Neural-network predictions (not simulated directly)

Task: estimate the ML-r2SCAN+U and HSE06 result for CuGa3O5 (P-6m2).
Answer: optical dielectric constant 3.98